Output of a DFT surrogate for possibly hypothetical materials (not first-principles results)

We ran ML-r²SCAN+rVV10 on KAg₁₆Cu₇P₈S₃₂ (I-4, tetragonal) and found that its Tr(κL)/3 of the isotopically pure material at 300 K (BTE, r2SCAN functional) is 0.323 W/(m K).
When MgAl2SiN4 (Pmn21) is calculated with ML-DFT (r2SCAN) (remark: without LO-TO splitting), the highest Γ-point phonon frequency is 886 cm-1.
We ran ML-DFT (r2SCAN) on a-Si₀.₇₁B₀.₂₉O₁.₅₆N₀.₁₉ (remark: a learned potential made the glass) and found that its static dielectric constant ε0 is 3.96.
We ran ML-DFT (r2SCAN) on the K₃Na₂AlGe₂S₈(110) surface (P-1, triclinic) and found that its E_vac − E_VBM is 4.76 eV.